Predictions of a model fitted to DFT for materials that may not exist (not calculations).

ML-r2SCAN+rVV10 run on a-Te53S31P12Si4 (remark: a learned potential made the glass) finished: tensile modulus = 17.5 GPa
ML-r2SCAN+rVV10 run on Li3TaO4(001) on cubic CdS(110) (remark: this method failed a lab check) finished: work of interfacial separation = 0.50 J/m²
ML-r2SCAN run on CsK3Bi2O5 (space group Cm) finished: mh* = 8.6 m0
ML-r2SCAN run on tetragonal SrCa4Co2N4 (space group #130), at a temperature of 300 K finished: isotope-pure lattice thermal conductivity (LTC) = 4.8 W/(m K)
ML-LDA run on (001) orthorhombic Nb5IrB4 surface (space group #59) finished: surface energy per unit area = 3.13 J/m²
ML-r2SCAN run on bcc Mo, manganese dissolved at low concentration finished: heat of solution ΔH_sol from the pure element = 0.24 eV
ML-r2SCAN run on orthorhombic CaNi3SeS3 (space group #39), at a temperature of 300 K finished: isotope-pure lattice thermal conductivity (LTC) = 2.20 W/(m K)
ML-r2SCAN+rVV10 run on 1L SnSe/Sn(100) finished: Wad (unrelaxed) = 0.55 J/m²